# Predictions of a model fitted to DFT for known or invented materials

When Hg$_{6}$Bi$_{5}$Br$_{7}$ (space group Pa-3) is calculated with ML-HSE06, the estimated E$_{g}$ is 1.73 eV.
We ran ML-HSE06 on CuCr$_{4}$S$_{8}$ (space group F-43m) and found that its estimated E$_{g}$ is 0.00 eV.
When Zn$_{11}$CdO$_{12}$ (space group P4/mmm) is calculated with ML-HSE06, the estimated E$_{g}$ is 1.76 eV.
We ran ML-HSE06 on KScMnS$_{3}$ (space group Cmcm) and found that its estimated E$_{g}$ is 2.77 eV.
We ran ML-HSE06 on NaSbOBr$_{4}$ (space group C2) and found that its estimated E$_{g}$ is 2.39 eV.
We ran ML-HSEsol on K$_{5}$Cu$_{3}$Ge$_{4}$O$_{12}$ (space group P-62m) and found that its estimated E$_{g}$ is 3.05 eV.
We ran ML-G0W0 with spin-orbit coupling on Na$_{3}$Np$_{2}$TiMnS$_{7}$ (space group C2/m) and found that its estimated E$_{g}$ is 0.86 eV.
We ran ML-GW (G₀W₀@r2SCAN) on La$_{18}$Te$_{3}$P$_{2}$O$_{40}$ (space group P1) and found that its estimated E$_{g}$ is 4.58 eV.
We ran an ML model of an optimally tuned hybrid with spin-orbit coupling on Sr$_{2}$Sn$_{7}$O$_{16}$ (space group R-3) and found that its estimated E$_{g}$ is 4.64 eV.
We ran ML-HSE06 on Cu$_{17}$VN$_{6}$ (space group P2$_{1}$/m) and found that its estimated E$_{g}$ is 0.00 eV.
When B$_{10}$H$_{6}$Br$_{2}$O$_{2}$Se$_{3}$ (space group P-1) is calculated with ML-HSE06, the estimated E$_{g}$ is 3.64 eV.
We ran ML-HSE06 on RuSnSe (space group P2$_{1}$/c) and found that its estimated E$_{g}$ is 0.20 eV.
We ran ML-HSE06 on NiV$_{4}$N$_{8}$ (space group P-1) and found that its estimated E$_{g}$ is 0.26 eV.
We ran ML-HSE06 on C$_{16}$H$_{16}$N$_{2}$O$_{4}$Zn (space group P2/c) and found that its estimated E$_{g}$ is 3.98 eV.
When Cs3Nd4TlTe4Se4 (space group R3m) is calculated with ML-HSE06 (remark: 4f levels left out), the estimated E$_{g}$ is 1.69 eV.
When Ba2TaN3 (space group P6) is calculated with ML-G0W0 with spin-orbit coupling, the estimated E$_{g}$ is 3.47 eV.
When K2MnH6 (space group Fm-3m) is calculated with ML-HSE06, the estimated E$_{g}$ is 4.57 eV.
When In$_{2}$GeTe$_{4}$ (space group I4) is calculated with ML-HSE06, the estimated E$_{g}$ is 1.16 eV.
We ran ML-GW (G₀W₀@r2SCAN) on NaDySe$_{2}$ (space group P-4m2) (remark: 4f levels left out) and found that its estimated E$_{g}$ is 3.45 eV.
We ran ML-HSE06 on BaPdO2 (space group Cmcm) and found that its estimated E$_{g}$ is 2.42 eV.
We ran ML-HSE06 on Y$_{2}$LuZn$_{2}$As$_{2}$Se$_{2}$ (space group R-3m) and found that its estimated E$_{g}$ is 0.00 eV.
When ScNi$_{4}$Ag (space group F-43m) is calculated with ML-HSE06, the estimated E$_{g}$ is 0.00 eV.
When CuSi$_{2}$ (space group Pnnm) is calculated with ML-HSE06, the estimated E$_{g}$ is 0.00 eV.
We ran ML-HSE06 on BaCu$_{2}$O$_{4}$ (space group Pnma) and found that its estimated E$_{g}$ is 2.42 eV.
We ran ML-HSE06 on TlAs$_{4}$O$_{6}$Br (space group P6/mmm) and found that its estimated E$_{g}$ is 4.22 eV.
We ran an ML model of an optimally tuned hybrid with spin-orbit coupling on NaLiMgSiTe4 (space group Pc) and found that its estimated E$_{g}$ is 3.17 eV.
We ran ML-HSE06 on CaMg3P2Br2 (space group Cm) and found that its estimated E$_{g}$ is 2.83 eV.
When Ba$_{3}$SnO$_{5}$ (space group I4/mcm) is calculated with ML-DD-RSH-CAM with spin-orbit coupling, the estimated E$_{g}$ is 4.66 eV.
When SrCa$_{3}$ZrN$_{4}$ (space group C2/c) is calculated with ML-G0W0 with spin-orbit coupling, the estimated E$_{g}$ is 2.79 eV.
We ran ML-DD-r2SCANH with spin-orbit coupling on CuCa$_{2}$GaSe$_{4}$ (space group Pmc2$_{1}$) and found that its estimated E$_{g}$ is 2.30 eV.
When Sc$_{16}$Bi$_{4}$SeO (space group Immm) is calculated with ML-HSE06, the estimated E$_{g}$ is 0.00 eV.
We ran ML-HSE06 on KTlBr$_{2}$ (space group R-3m) and found that its estimated E$_{g}$ is 4.01 eV.